Estimated by a model fitted to DFT

ML-estimated r²SCAN+rVV10 gives orthorhombic AuSn4 (001) grown on L12 TmIn3 (110) a separation work of 1.5 J/m2.
ML-estimated r²SCAN+rVV10 gives CrB-type NiB (010) grown on tetragonal Y2BiO2 (001) a separation work of 2.77 J/m2.